Estimated by a model fitted to DFT

surrogate HSE06 run on alpha-SnO (P4/nmm, tetragonal), nearest-neighbor Ba_Sn–C_O pair (remark: shallow levels aren't counted) finished: transition level above valence band (+1/0) = 0.37 eV
ML-predicted HSE06 run on BN (F-43m), K on B's site next to interstitial H (remark: shallow levels aren't counted) finished: transition level above valence band (+1/0) = 1.17 eV
ML-estimated HSE06 run on HfO2 (Pca21), Lu on Hf's site next to interstitial Ni finished: binding energy (positive if they attract) (Lu_Hf(-1) + Ni_i(-1) → Lu_Hf–Ni_i(-2)) = 0.09 eV
estimated HSE06 run on β-Ga2O3 (C2/m), Nb on Ga's site next to a vacancy of O finished: binding energy (positive if they attract) (Fermi level at the conduction band's bottom) = 0.18 eV